Output of a DFT surrogate (not first-principles results):

In3AlSb4 (P-43m), Sn on In's site | ML-hybrid DFT (HSE06) (remark: further charges may be stable) | transition level below conduction band (+1/0) 0.00 eV